Machine-learning estimates, not calculations

- orthorhombic AlGaN<sub>2</sub> (100) [wurtzite (11-20)] covered by cubic K<sub>2</sub>Pt (110): ML-r²SCAN+rVV10 work of interfacial separation 0.95 J/m2
- orthorhombic Ba<sub>2</sub>ZnSb<sub>2</sub> (010) covered by monoclinic Zn<sub>3</sub>Mo<sub>2</sub>O<sub>9</sub> (10-2): ML-r²SCAN+rVV10 work of interfacial separation 0.86 J/m2
- cubic magnesium oxide (100) covered by cubic CoGa (111): ML-r²SCAN+rVV10 (remark: this method failed a lab check: work of separation) work of interfacial separation 0.94 J/m2
- rhombohedral bismuth telluride (0001) covered by orthorhombic zirconium digermanide (010): ML-r²SCAN+rVV10 (remark: this method failed a lab check: work of separation) work of interfacial separation 1.14 J/m2